# Machine-learning estimates (not first-principles results)

[ML-r2SCAN+rVV10] Ba4PdN in C2/m: T_D = 105 K
[ML-r²SCAN] La₂PtGeSi in Amm2, No. 38: T_D = 253 K
[ML-r2SCAN+U] Si₄O₇ in R3̄, No. 148: T_D = 550 K
[ML-r²SCAN] Zr₂Ru₅AlSi₂ in P4/mbm, No. 127: T_D = 490 K
[ML-r²SCAN] Fe₄SnC₂Se in P6̄m2, No. 187: T_D = 416 K
[ML-r²SCAN] BaCa6In2Ir4 in C2221: T_D = 201 K
[ML-r²SCAN] Hf₂CrPtIn₂Al₃ in Amm2, No. 38: T_D = 324 K
[ML-r²SCAN] Ti₃Co₂Ag in P4/mmm, No. 123: T_D = 409 K
[ML-r²SCAN] CaNi₂GeSi in I4mm, No. 107: T_D = 418 K
[ML-r²SCAN] CaSc2Si2 in P21/c: T_D = 449 K
[ML-r²SCAN] Mn₃MoS₆ in P1̄, No. 2: T_D = 345 K
[ML-r²SCAN] MnLi₂AlO in P4/mmm, No. 123: T_D = 637 K